Nb3V/a-HfO2 | ML-r²SCAN (remark: a learned potential made the glass) | unrelaxed work of separation 3.2 J/m²